ML estimates for known or invented materials

ML-r²SCAN+rVV10 gives GaAl3Te4 in P63mc (at 300 K) a lattice thermal conductivity of 13.2 W/(m K). ML-r²SCAN gives SrLaGaSnO₆ in Pc, #7 (at 300 K) a lattice thermal conductivity of 3.8 W/(m K). ML-r²SCAN+rVV10 predicts that MgGa₄HgTe₂Se₆ in Ccc2, #37 (at 300 K) has a lattice thermal conductivity of 1.36 W/(m K). ML-r²SCAN predicts that KAgNdNbO₅ in P4/nmm, #129 (at 300 K) has a lattice thermal conductivity of 2.07 W/(m K). ML-r²SCAN+rVV10 predicts that BaSrHf₂Se₆ in Imm2, #44 (at 300 K) has a lattice thermal conductivity of 1.21 W/(m K). ML-r²SCAN gives Ta₂O₄(CO₃) in P2/m, #10 (at 300 K) a lattice thermal conductivity of 4.7 W/(m K). ML-r²SCAN predicts that Er₃ZnGaS₇ in P6₃, #173 (at 300 K) has a lattice thermal conductivity of 1.41 W/(m K). ML-r²SCAN gives Na₈PbO₆ in R3̄, #148 (at 300 K) a lattice thermal conductivity of 3.04 W/(m K). ML-r²SCAN+rVV10 gives Mg₃Zr₂O₅(OH)₄ in C2/m, #12 (at 300 K) a lattice thermal conductivity of 8.3 W/(m K). ML-r²SCAN predicts that MgCd₂S₃ in Imm2, #44 (at 300 K) has a lattice thermal conductivity of 8.5 W/(m K). ML-r²SCAN+rVV10 predicts that Ra₂CaAl₂As₄ in C2/m, #12 (at 300 K) has a lattice thermal conductivity of 2.47 W/(m K). ML-r²SCAN+rVV10 predicts that MoO(As₂O₇) in P1, #1 (at 300 K) has a lattice thermal conductivity of 3.7 W/(m K). ML-r²SCAN predicts that Sr₃Cu₄Si₃Ag₂Te₁₂ in I4̄2m, #121 (at 300 K) has a lattice thermal conductivity of 0.47 W/(m K). ML-r²SCAN+U gives ZnMnO3 in P-1 (at 300 K) a lattice thermal conductivity of 10.1 W/(m K). ML-r²SCAN+U predicts that NiFe2SbO6 in P1 (at 300 K) has a lattice thermal conductivity of 9.1 W/(m K). ML-r²SCAN+rVV10 gives Ag₂Al₂TeS₃ in C2, #5 (at 300 K) a lattice thermal conductivity of 0.80 W/(m K). ML-r²SCAN gives Mg₂Ta₂O₇ in P6/m, #175 (at 300 K) a lattice thermal conductivity of 4.6 W/(m K). ML-r²SCAN gives La₇BiTe₄O₈ in P3̄1m, #162 (at 300 K) a lattice thermal conductivity of 2.81 W/(m K). ML-r²SCAN gives Li2PtS3 in P-31m (at 300 K) a lattice thermal conductivity of 4.1 W/(m K). ML-r²SCAN+U gives ZnNi(MoO4)2 in C2/m (at 300 K) a lattice thermal conductivity of 2.68 W/(m K). ML-r²SCAN predicts that Tb₆U₂Br₃Cl₃O₁₂ in Cc, #9 (at 300 K) has a lattice thermal conductivity of 1.31 W/(m K). ML-r²SCAN+U predicts that Mn₃V₃Cd₃Fe₂F₂₄ in Pnna, #52 (at 300 K) has a lattice thermal conductivity of 1.78 W/(m K). ML-r²SCAN predicts that AcNbO₄ in P2/c, #13 (at 300 K) has a lattice thermal conductivity of 4.7 W/(m K). ML-r²SCAN gives BaRa₂Hg₃F₁₂ in P3̄m1, #164 (at 300 K) a lattice thermal conductivity of 1.03 W/(m K). ML-r²SCAN gives Mg₂SiSe₄ in Pnma, #62 (at 300 K) a lattice thermal conductivity of 2.83 W/(m K). ML-r²SCAN predicts that Ba2VO3(PO4) in Cm (at 300 K) has a lattice thermal conductivity of 1.25 W/(m K). ML-r²SCAN+rVV10 gives barium thioaluminate in Cccm, #66 (at 300 K) a lattice thermal conductivity of 4.8 W/(m K). ML-r²SCAN gives Li₃Ba₂TaN₄ in Pnnm, #58 (at 300 K) a lattice thermal conductivity of 1.86 W/(m K). ML-r²SCAN+rVV10 gives sodium bromide in Pm3̄m, #221 (at 300 K) a lattice thermal conductivity of 1.46 W/(m K). ML-r²SCAN gives gallium phosphate in P2₁/c, #14 (at 300 K) a lattice thermal conductivity of 3.43 W/(m K). ML-r²SCAN+rVV10 gives RbTlTeSe₄ in P6₃/m, #176 (at 300 K) a lattice thermal conductivity of 0.42 W/(m K). ML-r²SCAN gives MnTl₂Se₄ in I4̄2m, #121 (at 300 K) a lattice thermal conductivity of 1.02 W/(m K).